# Surrogate-model predictions for real and hypothetical materials (not simulated directly)

[ML-r²SCAN+rVV10] cubic BeS(110)/TiO2(101) [P42/mnm] stack (remark: this method failed a lab check): work of separation = 1.00 J/m²
[ML-DFT-r2SCAN] ZrMn4Nb3Ge4 (No. 160), (11-20) slab: work function = 4.11 eV